Estimates from a network trained on simulations for known or invented materials:

When Sn5Sb4Te (Immm) is calculated with ML-r²SCAN+rVV10, the Drude plasma energy ħΩ_p is 7.58 eV.

We ran ML-r2SCAN on La₂Pd₆H (Fm3̄m, #225) and found that its Drude plasma energy ħΩ_p is 3.84 eV.

We ran ML-r2SCAN on Fe₂Pt₉Ag (P4/mmm, #123) and found that its Drude plasma energy ħΩ_p is 4.89 eV.

When La₂PdCu₄Ga₃ (P4̄m2, #115) is calculated with ML-r2SCAN, the Drude plasma energy ħΩ_p is 4.19 eV.

We ran ML-r2SCAN on Sc₂AgAuSn₂ (Pm, #6) and found that its Drude plasma energy ħΩ_p is 0.84 eV.

We ran ML-r²SCAN+rVV10 on In₃O₄ (P4̄3m, #215) and found that its Drude plasma energy ħΩ_p is 3.40 eV.

We ran ML-r2SCAN on Sn₂IrZn (Cmcm, #63) and found that its Drude plasma energy ħΩ_p is 4.20 eV.

When Sr3S2 (R-3m) is calculated with ML-r²SCAN+rVV10, the Drude plasma energy ħΩ_p is 1.52 eV.

We ran ML-r2SCAN on La₆AuGa₃ (P2₁/c, #14) and found that its Drude plasma energy ħΩ_p is 1.43 eV.

We ran ML-r2SCAN on Y₃Pd₄Sn₄ (Immm, #71) and found that its Drude plasma energy ħΩ_p is 3.40 eV.

When LaYGa₂Mn₂ (P4mm, #99) is calculated with ML-r2SCAN, the Drude plasma energy ħΩ_p is 1.52 eV.

When Pb₈PtU₃O₄ (R3̄m, #166) is calculated with ML-r2SCAN, the Drude plasma energy ħΩ_p is 2.47 eV.